# Neural-network predictions for real and hypothetical materials (not calculations)

Calculations on a (21-30)-oriented surface of CuBe3 (P63/mmc, no. 194) with ML-r²SCAN yield a WF of 4.75 eV.